* rhombohedral HgTi₂SbO₆(022̄1) (R3): ML-r²SCAN surface energy σ 0.40 J/m^2
* monolayer Sb2Te3 on Pd(111): ML-r2SCAN+rVV10 unrelaxed interfacial cleavage energy 1.89 J/m^2
* monoclinic CaPd₃(001) (C2/m): ML-r²SCAN work function 3.09 eV
* AuGaSiO5 (Pca21): ML-r²SCAN modulus of rigidity (G) 35.9 GPa
* trigonal Li₂Cu₅Si₄O₁₄ (P3̄m1): ML-PBEsol+U εs 7.9
* cubic As (Im3̄m), dilute limit of Sn doping: ML-r²SCAN solution energy relative to the elemental solute 0.02 eV
* Re₂P/Si (110) interface: ML-r2SCAN with HSE06 band edges (remark: this method failed a lab check) Schottky barrier height for electrons 0.50 eV
* orthorhombic MnCu₅Al₆ (Immm): ML-r²SCAN ΔEf -0.20 eV/atom
* monoclinic Ba₂ZnAs₂S₆(100) (P2₁): ML-LDA surface energy σ 0.41 J/m^2
* orthorhombic Zn₇CuPt₁₆ (Pnma): ML-r²SCAN modulus of rigidity (G) 71 GPa
* tetragonal Tl₂SrSnTe₄ (I4̄2m): ML-HSEsol εs 25.2
* orthorhombic YAl₃O₆ (Ibam), interstitial O (Oᵢ): ML-HSE (remark: further charges may be stable) transition level ε(0/1-) measured from the VBM 1.98 eV